Output of a DFT surrogate for possibly hypothetical materials.

Formula  Space group  Theory  Electron effective mass [m0]
C17H15BrN2O2  P-1, No. 2  ML-r²SCAN+rVV10  7
CuPO4  C2/m, No. 12  ML-r²SCAN+rVV10  2.3
YVO3  P-1, No. 2  ML-r²SCAN+U  11
LaScO3  P63/mmc  ML-DFT-r2SCAN  1.0
Ag2GeTe3  P21/c  ML-DFT-r2SCAN  0.3
NaCuFe2Te4  I-4  ML-r²SCAN+rVV10  2.1
Na2GeIr2Se6  C2/m, No. 12  ML-DFT-r2SCAN  0.9
ZnGeF6  Fm-3m  ML-DFT-r2SCAN  0.5